* Ba3La2Mg6AlP9 (R-3): ML-HSEsol high-frequency relative permittivity 7.93
* orthorhombic Os2RuS6(310) (Pbcn, orthorhombic): ML-r2SCAN work function Φ 5.08 eV